Output of a DFT surrogate for materials that may not exist (not simulated directly).

ML-r2SCAN with HSE06's shift predicts that glassy 49TiO2-30SiO2-21ZrO2 (mol%) (remark: a learned potential made the glass; this method failed a lab check) has a predicted E_Tauc of 4.33 eV. ML-HSE06+SOC predicts that the In0.625Ga0.375As0.25P0.75/ZnSeTe (Te content 6.25%) heterojunction, coherently strained to (110)-oriented In0.75Al0.25P (remark: this method failed a lab check) has a band offset VBM(In0.625Ga0.375As0.25P0.75) − VBM(ZnSe0.9375Te0.0625) of 0.47 eV.